formula, symmetry, theory, stiffness coefficient c12 [GPa]
tetragonal AsCa3Te2, I4/mmm, ML-r2SCAN+rVV10, 32
cubic FeGeMnRh, F-43m, ML-r2SCAN, 150
monoclinic CsMnN3O3S3, P21/c, ML-r2SCAN, 14
orthorhombic CoPb7Ru12Si4, Cmcm, ML-r2SCAN, 109
orthorhombic IrPd2Pt2Rh2, Cmcm, ML-r2SCAN, 205
rhombohedral GaIn2MoSc4Si2Y, R-3m, ML-r2SCAN, 61
cubic Co4MnNb, F-43m, ML-r2SCAN, 160
Ca3FeSbO7, I4mm, ML-r2SCAN+U, 87